These calculated values have been blurred a little, so none is exact

crystal & symmetry & case & functional & remark & result \\
\hline
4H-silicon carbide & - & boron–beryllium defect pair (BC–BeSi) & approximate DFT-HSE06 & B_C–Be_Si can rearrange into a lower defect & transition level above valence band (-2/-3) 3.34 eV \\
HfZrO4 (HZO) & #7 & aluminum–tantalum defect pair (AlHf–TaHf), compositionally ordered alloy & approximate DFT-HSE06 & - & binding energy (positive if they attract) (Al_Hf(0) + Ta_Hf(+1) → Al_Hf–Ta_Hf(+1)) 0.32 eV \\
monoclinic HfO2 & P21/c & Sr on Hf's site next to a vacancy of O & approximate DFT-HSE06 & - & transition level above valence band (-1/-2) 5.57 eV \\